* Ta₃N₅(110)/Cd(0001) interface: ML-r2SCAN+rVV10 (remark: this method failed a lab check) work of separation 0.7 J/m²
* MgB₂(101̄1)/Mo(110) interface: ML-r2SCAN+rVV10 (remark: this method failed a lab check) work of separation 3.8 J/m²
* Sb(0001) on BeAl2O4(100) (olivine structure): ML-r2SCAN+rVV10 (remark: this method failed a lab check) work of separation 0.5 J/m²
* LaOBr(001)/NiAl(110) interface: ML-r2SCAN+rVV10 (remark: this method failed a lab check) work of separation 0.2 J/m²
* LiF(110)/La(001) interface: ML-r2SCAN+rVV10 (remark: this method failed a lab check) work of separation 0.6 J/m²
* CuPd(110) on Pt2Si(112) (ThH2 structure): ML-r2SCAN+rVV10 (remark: this method failed a lab check) work of separation 3.3 J/m²
* Ir(001) on Nb2O5(111) (B-type pentoxide structure): ML-r2SCAN+rVV10 (remark: this method failed a lab check) work of separation 1.4 J/m²
* Al-terminated Ti₃AlC₂(0001)/Cu₃Au(111) interface: ML-r2SCAN+rVV10 (remark: this method failed a lab check) work of separation 3.1 J/m²
* Al₂SiO₅(101)/Pb(001) interface: ML-r2SCAN+rVV10 (remark: this method failed a lab check) work of separation 0.3 J/m²
* Tl(0001) on MgF2(100) (rutile structure): ML-r2SCAN+rVV10 (remark: this method failed a lab check) work of separation 0.2 J/m²
* TaB(101)/Au(111) interface: ML-r2SCAN+rVV10 (remark: this method failed a lab check) work of separation 3.0 J/m²
* Ta(110) on ZnO(10−10) (wurtzite structure): ML-r2SCAN+rVV10 (remark: this method failed a lab check) work of separation 2.8 J/m²
* Sb(0001) on HfSiO4(100) (zircon structure): ML-r2SCAN+rVV10 (remark: this method failed a lab check) work of separation 0.4 J/m²
* bixbyite-structured In₂O₃(110)/Al(001) interface: ML-r2SCAN+rVV10 (remark: this method failed a lab check) work of separation 1.8 J/m²
* rutile-structured GeO₂(100)/Pt(111) interface: ML-r2SCAN+rVV10 (remark: this method failed a lab check) work of separation 0.5 J/m²
* rutile-structured SiO₂(100)/Al₃Sc(111) interface: ML-r2SCAN+rVV10 (remark: this method failed a lab check) work of separation 0.3 J/m²
* CaTiO₃(100)/Ag(111) interface: ML-r2SCAN+rVV10 (remark: this method failed a lab check) work of separation 0.7 J/m²
* Al-terminated AlB₂(0001)/Fe(110) interface: ML-r2SCAN+rVV10 (remark: this method failed a lab check) work of separation 4.0 J/m²
* NaCl(001)/Ca(001) interface: ML-r2SCAN+rVV10 (remark: this method failed a lab check) work of separation 0.2 J/m²
* PdCoO₂(011̄1)/Pd(111) interface: ML-r2SCAN+rVV10 (remark: this method failed a lab check) work of separation 2.2 J/m²
* B-terminated TiB₂(0001)/AgMg(110) interface: ML-r2SCAN+rVV10 (remark: this method failed a lab check) work of separation 3.3 J/m²
* Sr₂TiO₄(001)/Cu₃Au(111) interface: ML-r2SCAN+rVV10 (remark: this method failed a lab check) work of separation 0.9 J/m²
* BeO(112̄0)/Mo(110) interface: ML-r2SCAN+rVV10 (remark: this method failed a lab check) work of separation 1.1 J/m²
* AgMg(110) on Ni2Si(100) (Co2Si structure): ML-r2SCAN+rVV10 (remark: this method failed a lab check) work of separation 2.5 J/m²
* baddeleyite-structured HfO₂(111)/Cu₃Au(111) interface: ML-r2SCAN+rVV10 (remark: this method failed a lab check) work of separation 0.9 J/m²
* Ta(110) on SrO(001) (rock salt structure): ML-r2SCAN+rVV10 (remark: this method failed a lab check) work of separation 1.3 J/m²
* Zr-terminated ZrB₂(0001)/Cu(001) interface: ML-r2SCAN+rVV10 (remark: this method failed a lab check) work of separation 4.1 J/m²
* MoSi₂(110)/Ni(111) interface: ML-r2SCAN+rVV10 (remark: this method failed a lab check) work of separation 4.5 J/m²
* ZrC(001)/Rh(111) interface: ML-r2SCAN+rVV10 (remark: this method failed a lab check) work of separation 3.6 J/m²
* SrF₂(111)/Ir(111) interface: ML-r2SCAN+rVV10 (remark: this method failed a lab check) work of separation 0.5 J/m²
* AlN(112̄0)/Ag(111) interface: ML-r2SCAN+rVV10 (remark: this method failed a lab check) work of separation 1.2 J/m²
* Mo₂N(101)/CuPd(110) interface: ML-r2SCAN+rVV10 (remark: this method failed a lab check) work of separation 3.2 J/m²